Q: What does ML-r2SCAN+rVV10 give for RhPtInSb (rhodium platinum indium antimonide) [Pmma, #51]?
A: The shear modulus is 50 GPa.

Q: What does ML-r2SCAN+U give for Mn2(FeO4)3 [R-3]?
A: The shear modulus is 30.8 GPa.